Estimated by a model fitted to DFT

ML-predicted HSE predicts that the N–Mg complex (N_i–Mg_C) in 4H-SiC has a binding energy of the complex (Mg_C^{-2} + N_i^{0} -> (Mg_C–N_i)^{-2}, energy released on pairing) of 0.57 eV.
ML-predicted HSE predicts that Ca on Al's site next to Li on Al's site in alpha-Al2O3 (R-3c) has a binding energy of the complex (Ca_Al^{-1} + Li_Al^{0} -> (Ca_Al–Li_Al)^{-1}, energy released on pairing) of 1.06 eV.
ML-HSE predicts that the S–Ba complex (S_N–Ba_Ga) in wurtzite GaN has a binding energy of the complex (Ba_Ga^{0} + S_N^{+1} -> (Ba_Ga–S_N)^{+1}, energy released on pairing) of 0.26 eV.
estimated HSE gives the W–Mg complex (W_Hf–Mg_Hf) in HfO2 (Pca21, no. 29) (remark: shallow levels aren't counted) a transition level ε(−3/−2) measured from the VBM of 5.12 eV.
ML-HSE gives the Si–Si complex (Si_i–Si_i) in c-Si a binding energy of the complex (EF at the VBM, energy released on pairing) of 1.39 eV.
surrogate HSE predicts that the vacancy–Lu complex (v_Zr–Lu_Zr) in monoclinic ZrO2 (P21/c, no. 14) has a binding energy of the complex (Lu_Zr^{-1} + v_Zr^{-4} -> (Lu_Zr–v_Zr)^{-5}, energy released on pairing) of -0.55 eV.